All results below come from a machine-learned surrogate that estimates what the named method would give; none is a calculation or measurement. Some random noise has been added.

Question: For Ag(001) on paratellurite-type TeO2(101) with S at an areal density of 7.0 nm^-2 where the two meet (remark: this method failed a lab check: a work of adhesion's change between two substrates), what is the interfacial work of separation (both surfaces relaxed, impurity retained by the one that binds it more strongly) in ML-predicted r2SCAN+rVV10? Answer: 0.4 J/m².
Turning to a complex of a substitutional N impurity at the O site and a substitutional Be impurity at the Sn site in tetragonal SnO, the ML-predicted HSE06 binding energy Eb (positive means attraction) for neutral pair from neutral constituents amounts to 0.1 eV.
The stepwise interstitial binding energy that ML-predicted HSE06 assigns to one Ti atom in an interstitial position added to a monovacancy with two As substituted in its first shell in diamond cubic Si (Fd-3m) (remark: all defects neutral) is 2.4 eV.
Result for CoAl(110) on ZrO2(-111) (baddeleyite type) with O at an areal density of 10.5 nm^-2 trapped beneath the film (remark: not checked against measurements), ML-predicted r2SCAN level, work of separation after relaxation: 0.75 J/m².
Note on the As-on-Si substitution at the buried interface of Tl-covered SiGe(110) (remark: an idealized interface): segregation energy per atom (most stable interface position minus a position inside the semiconductor) with ML-predicted r2SCAN is about -1.4 eV.
Applied to substitutional B at the buried interface of Ir-covered SiGe(110) (remark: an idealized interface), ML-predicted r2SCAN gives the interfacial dopant segregation energy as -1.4 eV.
Estimated relaxed adhesion energy (work per area to split the interface, minimized over which surface keeps the impurity) for an interface holding C at a coverage of 0.33 ML between Ag(111) and rhombohedral MoB2-type MoB2(01-12) (remark: not checked against measurements) (ML-predicted r2SCAN): about 1.2 J/m².
At the ML-predicted HSE06 level, the interstitial-to-cluster binding energy for the Mo_i defect bound to the vacancy-dopant cluster SV in diamond-cubic germanium (remark: all defects neutral) is about 2.9 eV.
If ML-predicted r2SCAN+rVV10 is used for the Cu(111)-on-N-terminated TaN(10-12) (tungsten carbide type) interface carrying Cl at an areal density of 7.8 nm^-2 (remark: this method has passed no lab check, and failed one on pairs that react), the resulting impurity-modified work of separation is 0.53 J/m².
Note on the RuAl(110)-on-Re-terminated rhenium diboride-type ReB2(0001) interface carrying an amount of O equivalent to 0.19 ML (remark: this method has passed no lab check, and failed one on pairs that react): relaxed separation work with ML-predicted r2SCAN+rVV10 is about 3.7 J/m².
